Surrogate-model predictions

* 4H-SiC, C on Si's site next to Sb on Si's site: ML-HSE06 (remark: shallow levels aren't counted) (+1/-1) level measured from the valence band maximum 3.12 eV
* m-HfO2, Hf_O-Nb_Hf complex: surrogate HSE06 (remark: shallow levels aren't counted) transition level above valence band (+5/+4) 2.63 eV